Estimates from a network trained on simulations for materials that may not exist (not simulated directly).

Ga3Au7 [No. 2]; ML-DFT-r2SCAN; estimated electronic band gap: 0.00 eV
Sn4Bi13PdO31 [C2221]; ML-DFT-r2SCAN; estimated electronic band gap: 0.39 eV